Q: What does ML-r²SCAN give for the (11-21) WIn2O6 surface (space group P-31m, No. 162)?
A: The ionization potential is 7.26 eV.

Q: What does ML-r²SCAN give for the (0001) NiSiTeO6 surface (space group P312, No. 149)?
A: The ionization potential is 6.63 eV.